entry: tetragonal EuCu<sub>2</sub>Si<sub>1.1</sub>Ge<sub>0.9</sub> [I4/mmm] | ML-estimated lattice constant a | 4.57 Angstrom
Similarly, the ML-estimated lattice constant of trigonal Bi<sub>2</sub>Mn<sub>2</sub>O<sub>7</sub> (P3<sub>1</sub>21) is 6.6 Å.